Estimates for ideal, clean interfaces

We ran ML-estimated r2SCAN+rVV10 on YPt3 (111)/InF3 (01-12) (remark: this method failed a lab check: work of separation) and found that its work of separation is 1.58 J/m².
We ran ML-estimated r2SCAN+rVV10 on BaSrTi2O6 (110) [perovskite (100)]/BaMg2Sb2 (0001) and found that its work of separation is 1.38 J/m².
When NdPt2 (110)/Ti2O (01-11) is calculated with ML-estimated r2SCAN+rVV10, the work of separation is 3.11 J/m².
We ran ML-estimated r2SCAN+rVV10 on Cmcm HfTe5(010) on C2/m Ni3Sn4(20-1) and found that its work of separation is 0.79 J/m².
We ran ML-estimated r2SCAN+rVV10 on TiGa3 (112)/Be (10-10) and found that its work of separation is 2.56 J/m².
We ran ML-estimated r2SCAN+rVV10 on Ni (111)/Ca (100) and found that its work of separation is 2.63 J/m².
We ran ML-estimated r2SCAN+rVV10 on I4/mmm Ba2ZrS4(001) on I4/mmm Na4OI2(001) and found that its work of separation is 0.22 J/m².
We ran ML-estimated r2SCAN+rVV10 on Y3Ge5 (001)/Ag3PO4 (110) (remark: this method failed a lab check: work of separation) and found that its work of separation is 1.56 J/m².
We ran ML-estimated r2SCAN+rVV10 on Mo5Si3 (110)/Pt2Si (101) and found that its work of separation is 3.47 J/m².
When I-42d CuInSe2(101) on Pnma AlO2H(100) is calculated with ML-estimated r2SCAN+rVV10, the work of separation is 0.24 J/m².
We ran ML-estimated r2SCAN+rVV10 on ScB2 (10-11)/Ti6Ge5 (011) and found that its work of separation is 2.96 J/m².
We ran ML-estimated r2SCAN+rVV10 on A15 W (100)/AgTaF6 (001) (remark: this method failed a lab check: work of separation) and found that its work of separation is 1.66 J/m².
We ran ML-estimated r2SCAN+rVV10 on hexagonal NbN (10-11)/Ir3Si4 (100) and found that its work of separation is 3.72 J/m².
We ran ML-estimated r2SCAN+rVV10 on Hf(0001) on O-ended PtCoO2(01−11) (delafossite structure) (remark: this method has passed no lab check, and failed one on pairs that react) and found that its work of separation is 5.38 J/m².
When Im-3m V(100) on R-3c LaAlO3(01-12) is calculated with ML-estimated r2SCAN+rVV10 (remark: this method failed a lab check: work of separation), the work of separation is 1.7 J/m².
We ran ML-estimated r2SCAN+rVV10 on LaCd (110)/Sb2S3 (100) (remark: this method failed a lab check: work of separation) and found that its work of separation is 1.62 J/m².
We ran ML-estimated r2SCAN+rVV10 on LaZn5 (10-10)/DyH2 (111) and found that its work of separation is 1.62 J/m².
We ran ML-estimated r2SCAN+rVV10 on Y3Ge5 (010)/HfH2 (101) and found that its work of separation is 1.81 J/m².
When Nb2AlC (0001)/Mo (100) is calculated with ML-estimated r2SCAN+rVV10, the work of separation is 4.94 J/m².
When YCu5 (10-10)/V3Sn (100) is calculated with ML-estimated r2SCAN+rVV10, the work of separation is 3.09 J/m².
We ran ML-estimated r2SCAN+rVV10 on Ir (100)/V (100) and found that its work of separation is 6.4 J/m².
When Ta5Si3 (101)/ZrS3 (001) is calculated with ML-estimated r2SCAN+rVV10 (remark: this method failed a lab check: work of separation), the work of separation is 2.87 J/m².
We ran ML-estimated r2SCAN+rVV10 on R-3m SnSb2Te4(0001) on P63/mmc SrCuAs(10-12) and found that its work of separation is 0.68 J/m².
We ran ML-estimated r2SCAN+rVV10 on Fd-3m PrMg2(111) on P63/mmc Ru(0001) and found that its work of separation is 3.57 J/m².